Sb2Se3 in R-3m, neutral missing Sb atom, in the antimony-rich limit; ML-r2SCAN+rVV10; formation enthalpy: 0.92 eV
Fe3N2 in I4/mmm, neutral missing Fe atom, in the iron-rich limit; ML-r2SCAN; formation enthalpy: 0.52 eV
Sc3Ti2P5 in Cmcm, neutral P vacancy, P-rich; ML-r2SCAN; formation enthalpy: 3.05 eV
C15H12N2O2 in P21, neutral missing N atom, in the nitrogen-rich limit; ML-r2SCAN+rVV10; formation enthalpy: 1.49 eV